All results below come from a machine-learned surrogate that estimates what the named method would give; none is a calculation or measurement. Some random noise has been added.

For the defect-pair binding energy (all species neutral, positive for attraction) for a pair of adjacent defects in SiO2 comprising the H interstitial and Li at an interstitial site, the surrogate HSE06 value is about 0.85 eV.
With exchange and correlation described by surrogate HSE06, the association energy (energy released on pairing, with all species neutral) for the Zr_i defect adjacent to a single Nb interstitial in monoclinic ZrO2 is about -0.12 eV.
Next is a defect pair in α-Al2O3 with substitutional F on the O site next to an extra Ag atom between lattice sites, where surrogate HSE06 puts the defect-pair binding energy (all species neutral, positive for attraction) at 0.27 eV.
The surrogate HSE06 value of the pair stabilization energy (energy saved by combining two neutral defects into a neutral complex) for the nearest-neighbour configuration of a single Na interstitial and P substituting for O in fluorite CeO2 is about 2.4 eV.
Note that the surrogate HSE06 association energy (energy released on pairing, with all species neutral) for Ga substituting for In and the Ag interstitial on neighbouring sites in zinc-blende InP is 0.31 eV.
The surrogate HSE06 data give the binding energy (drop in energy from two distant neutral defects to one neutral pair) for a defect pair in monolayer MoTe2 with an added Ni atom on top of the layer next to a single Mo adatom as 1.81 eV.
Surrogate HSE06 defect-pair binding energy (all species neutral, positive for attraction) for a defect pair in wurtzite BeO with the N interstitial next to a single Ni atom replacing Be: 6.5 eV.
